Rh2Si/H-terminated diamond(001) interface / ML-DFT (r2SCAN) / areal energy density of the interface 1.93 J m-2
Rh(001) on MgO(110) / ML-r2SCAN+rVV10 with HSE06 band edges / electron injection barrier 3.37 eV
YLuO3 (Pnma), Y interstitial, in the growth limit that most favours this defect / ML-r2SCAN with HSE06 band edges (remark: further charges may be stable) / defect formation energy at mid-gap 2.56 eV
Im-3m Ta(110) on P21/c As2Se3(010) / ML-r2SCAN+rVV10 with HSE06 band edges (remark: this method failed a lab check) / electron injection barrier 1.29 eV
RuPdGa2 (Pmma) / ML-DFT (r2SCAN) / formation enthalpy -0.51 eV per atom
RhBi2 (I4/mcm), (100) surface plane / ML-DFT (r2SCAN) / *OOH adsorption energy ΔE from r2SCAN 3.74 eV
TaNb2Mo3 (P4/mmm) / ML-DFT (r2SCAN) / predicted energy band gap 0.00 eV
MgSn2Ga2 (R-3m) / ML-DFT (r2SCAN) / bulk modulus K 50.3 GPa
BaZrBr6 (C2/c) / ML-r2SCAN+rVV10 / formation enthalpy -1.95 eV per atom
Zn2Ga9 (P2_1/c), Ga_Zn + Zn_Ga antisite pair, charge: 0 / ML-DFT (r2SCAN) / formation energy of a close antisite pair 0.09 eV
Mg6Cd5Te3Se8S9 (P21/c), (010) surface, from the bulk band edges / ML-hybrid DFT (HSE06) / ionization energy 5.96 eV
MoTe2 monolayer/Pb(111) / ML-r2SCAN+rVV10 / unrelaxed separation energy per unit area 0.43 J m-2